F2La2SSe in P4mm by ML-r2SCAN -> largest shear thickness coupling k2 2.0 %